Properties predicted by machine learning for known or invented materials (not simulated directly).

With ML-r2SCAN, we obtain for Sc$_{3}$GaSi$_{2}$SnAs$_{2}$ [I$\bar{4}$2m] an imaginary part of the interband dielectric function at 2 eV of 18.3.